Estimated by a model fitted to DFT

Compound & Space group & System & Theory & Result \\
\hline
wurtzite GaN & P63mc & F on N's site next to interstitial N & ML-hybrid DFT (HSE06) & binding energy (> 0 is attractive) for F$_{N}^{••}$ + N$_{i}^{×}$ → (F$_{N}$-N$_{i}$)$^{••}$ 0.75 eV \\
alpha-alumina & R$\bar{3}$c, #167 & sulfur substituting for oxygen paired with tellurium substituting for oxygen & ML-hybrid DFT (HSE06) & binding energy (> 0 is attractive) for E$_{F}$ = E$_{v}$ + E$_{g}$/2 0.52 eV \\
A-type lanthanum oxide & - & interstitial chlorine atom paired with an interstitial nickel atom & estimated hybrid DFT (HSE06) & binding energy (> 0 is attractive) for neutral defects 0.83 eV \\
monoclinic gallium oxide & - & bromine substituting for oxygen paired with iodine substituting for oxygen & ML-predicted hybrid DFT (HSE06) & binding energy (> 0 is attractive) for n-type limit, E$_{F}$ = E$_{c}$ -0.24 eV \\